A machine-learned model estimated all of the following values to approximate the stated functional; they are not calculations or measurements. Some random noise has been added.

Applied to Re(0001) on HfO2(101) (tetragonal zirconia structure) with 6.7e14 C atoms per square centimetre trapped beneath the film (remark: this method failed a lab check: a work of adhesion's change between two substrates), ML-predicted r2SCAN+rVV10 gives the relaxed work of adhesion as 1.0 J/m².
For reference, the ML-predicted r2SCAN+rVV10 relaxed work of separation (cost per unit area of detaching the film, with the impurity on the more favourable face) for the Pd(111)/rock salt-type NbN(001) boundary decorated with H at an areal density of 4.1 nm^-2 (remark: this method has passed no lab check, and failed one on pairs that react) is 2.44 J/m².
In the ML-predicted r2SCAN+rVV10 description of Al(001) bonded to HfC(110) (rock salt structure) with 1.2e15 atoms/cm² of Ti in between (remark: this method has passed no lab check, and failed one on pairs that react), the work of separation after relaxation is 4.1 J/m².
With the ML-predicted r2SCAN functional, the relaxed adhesion energy (work per area to split the interface, minimized over which surface keeps the impurity) for the interface between Pt(001) and WO3(010) (monoclinic tungsten trioxide structure) containing 9.0e14 F atoms per square centimetre (remark: not checked against measurements) works out to 0.8 J/m2.
In the ML-predicted r2SCAN+rVV10 description of Pt(001)/thortveitite-type Y2Si2O7(110) with Ti at 8.8 atoms per nm² between film and substrate (remark: this method failed a lab check: a work of adhesion's change between two substrates), the relaxed work of separation (impurity left on the energetically preferred surface) is about 1.7 J/m².
[ML-predicted r2SCAN] The relaxed separation work for Ir(111) in contact with Ti-ended 211 MAX-type Ti2AlN(0001) across an interface containing 1/4 ML of B (remark: not checked against measurements) is 5.6 J/m².
For TaN-ended ε-Fe2N-type Ta2N(-12-11) coated with In(101), with B impurities at 3.9e14 cm⁻² at the boundary (remark: not checked against measurements), the interfacial work of separation (both surfaces relaxed, impurity retained by the one that binds it more strongly) expected from ML-predicted r2SCAN is about 1.63 J/m2.
